Surrogate-model predictions

| formula | space group | system | method | result |
|---|---|---|---|---|
| LaAlO3 | R-3c | migration of interstitial Ga, rhombohedral, charge +3 | ML-predicted r2SCAN | hopping barrier for long-range diffusion 0.84 eV |
| AlAs | - | Ba_Al with a neighbouring V_Al [-4], zinc-blende | surrogate HSE06 | energy barrier for diffusion (excluding formation) 2.49 eV |